ML-r2SCAN meta-GGA gives the (010) face of InC (Immm) a r2SCAN-calculated oxygen adsorption energy ΔE_O of 0.64 eV.